Learned estimates of DFT results (not first-principles results)

With ML-r²SCAN, we obtain for Sr2In2O5(100) surface (P21/c, monoclinic) a VBM depth below vacuum of 5.47 eV.
Calculations on O14H20N6NiS4 (P-1, triclinic) with ML-r2SCAN+rVV10 yield a mh of 15.5 mₑ.
Calculations on Y2Mn3InS3O12 (P4122, tetragonal) with ML-r2SCAN+U yield a me* of 1.13 mₑ.
With ML-r2SCAN+rVV10, we obtain for a-Bi53Te32Se15 (remark: a learned potential made the glass) an elastic modulus of 24.9 GPa.
Calculations on a PbHf0.25Ti0.75O3/K0.5Na0.5TaO3 heterostructure, pseudomorphic on LSAT(001) with an ML model of a dielectric-dependent hybrid + spin-orbit coupling (remark: this method failed a lab check) yield a band offset CBM(K0.5Na0.5TaO3) − CBM(PbHf0.25Ti0.75O3) of 0.33 eV.
Calculations on CaTiAlF8 (C2/c) with ML-HSE06 yield a clamped-ion dielectric permittivity ε(∞) of 1.98.
Calculations on TiSe (P-6m2) with ML-r²SCAN yield a K0 of 121 GPa.
With ML-r2SCAN+rVV10, we obtain for Rh(001) on WC-ended W2C(110) (ζ-Fe2N structure) (remark: this method failed a lab check) an interface separation energy of 5.12 J/m^2.
With ML-r2SCAN+rVV10, we obtain for Fm-3m K2O(110) on P4/nmm CaHBr(001) (remark: this method failed a lab check) a work of separation per unit area of 0.18 J/m^2.
Calculations on Al17O21N3 (P1, triclinic) with ML-HSE06 yield an estimated bandgap energy of 5.92 eV.
Calculations on Sr2SnF8 (C2/m, monoclinic) with ML-r²SCAN yield a clamped-ion dielectric permittivity ε(∞) of 2.12.
Calculations on 1L-ZrSe2 contacted by antimony(01-12) with ML-r2SCAN+rVV10 yield a Wad (unrelaxed) of 0.36 J/m^2.
Calculations on Cl_S in IrS2 (Pnma, orthorhombic) (in the growth that favours it most) with ML-r2SCAN with HSE06 band edges (remark: further charges may be stable) yield a defect formation energy E^f for a mid-gap Fermi level of 0.71 eV.
With ML-r2SCAN+U, we obtain for AcCrO3(121) surface (Pnma, orthorhombic) (from the bulk band edges) a VBM depth below vacuum of 5.42 eV.
Calculations on Li_Mg in MgSn24S53 (Cm, monoclinic) with ML-DD-RSH-CAM (remark: further charges may be stable) yield a (−/0) level relative to the valence band maximum of 0.67 eV.
With ML-r2SCAN with HSE06 band edges, we obtain for Li_Ga in MgGaSbTe (R3m, rhombohedral) (remark: further charges may be stable) a (−/0) level relative to the valence band maximum of 0.10 eV.
Calculations on Li4Sr3Si2N6 (C2/m, monoclinic) with ML-r²SCAN yield a K0 of 95 GPa.
Calculations on SrAc2MoO6 (P21/c) with ML-r²SCAN yield a me* of 7.7 mₑ.
With ML-r2SCAN on a learned potential's paths, we obtain for Li_i diffusion in LiInS2 (R-3m, rhombohedral) (path: the easiest) a diffusion energy barrier of 0.40 eV.
With ML-r2SCAN on a learned potential's paths, we obtain for Sr_i diffusion in Sr3Mg2 (R-3, rhombohedral) (path: the easiest) a diffusion energy barrier of 0.17 eV.
Calculations on CuReO3(010) surface (P2/c, monoclinic) with ML-RPBE yield a C adsorption energy (RPBE) of 3.38 eV.
Calculations on half-Heusler TaRuSb(100) on a tetragonal AlInAs2(001) [zincblende (100)] substrate with ML-r2SCAN+rVV10 with HSE06 band edges yield a band offset VBM(TaRuSb) − VBM(AlInAs2) of 0.16 eV.
With ML-r2SCAN+rVV10 with HSE06 band edges, we obtain for the lithium oxide (110)/nickel(111) interface a ΦBn of 3.62 eV.
With ML-r2SCAN+rVV10 with HSE06 band edges, we obtain for 1L-MoSSe (Se side down) contacted by antimony(0001) (remark: this method failed a lab check) a ΦBn of 0.51 eV.
With ML-HSE06, we obtain for SrCu2RhS4 (P3121, trigonal) an estimated bandgap energy of 0.03 eV.
Calculations on V_O in Sr3(BO3)As (P63/mmc, hexagonal) (in the growth that favours it most) with ML-r2SCAN with HSE06 band edges (remark: further charges may be stable) yield a defect formation energy E^f for a mid-gap Fermi level of 1.38 eV.
Calculations on cubic indium phosphide (110) covered by orthorhombic AuSn4(001) with ML-r2SCAN+rVV10 (remark: this method failed a lab check) yield a work of separation per unit area of 0.78 J/m^2.
Calculations on CaZrSiO5 (C2/c, monoclinic) with ML-r²SCAN yield an estimated bandgap energy of 5.08 eV.
Calculations on Pt3Ca on amorphous HfO2 with 4.5 O/nm² between them with ML-r²SCAN (remark: a learned potential made the glass) yield a W_sep (unrelaxed) of 3.05 J/m^2.
With ML-r²SCAN, we obtain for Mg3MnCuNi2Ru2 (P4/mmm, tetragonal) an intraband plasma frequency of 3.86 eV.
Calculations on a Pd2Ga/gallium arsenide (100) Schottky contact with ML-r²SCAN yield an interfacial energy γ of 0.94 J/m^2.
Calculations on cubic thallium bromide (110) covered by tetragonal TiGa3(112) with ML-r2SCAN+rVV10 (remark: this method failed a lab check) yield a work of separation per unit area of 0.73 J/m^2.